Surrogate-model predictions

[estimated r2SCAN+rVV10] cubic CaS(100) on a tetragonal Ba2PbO4(001) substrate: work of separation = 0.57 J/m²
[estimated r2SCAN+rVV10] cubic RhSi(110) on a cubic InP(110) substrate (remark: this method failed a lab check: work of separation): work of separation = 1.43 J/m²
[estimated r2SCAN+rVV10] hexagonal Zr(0001) on a monoclinic MoO2(010) substrate: work of separation = 4.01 J/m²
[estimated r2SCAN+rVV10] orthorhombic Sr2Sn(001) on a tetragonal TmOI(001) substrate: work of separation = 0.54 J/m²
[estimated r2SCAN+rVV10] tetragonal TiH2(112) on a tetragonal CdZnTe2(112) [zincblende (110)] substrate (remark: this method failed a lab check: work of separation): work of separation = 0.92 J/m²
[estimated r2SCAN+rVV10] hexagonal Cd(0001) on an orthorhombic RuB2(100) substrate: work of separation = 1.89 J/m²
[estimated r2SCAN+rVV10] cubic HfO2(111) on a trigonal BaMg2Sb2(10-11) substrate: work of separation = 0.69 J/m²
[estimated r2SCAN+rVV10] α2-Ti3Al(0001) on a tetragonal SrHCl(001) substrate (remark: this method failed a lab check: work of separation): work of separation = 0.69 J/m²